{"formula": "Hg3O(AsO4)", "sg": "P21/c", "xc": "ML-r²SCAN", "electron effective mass m* [m₀]": 0.70}
{"formula": "Cmcm VB(010) on Fm-3m HfN(100)", "xc": "ML-r2SCAN+rVV10", "remark": "this method failed a lab check", "W_sep [J/m^2]": 4.24}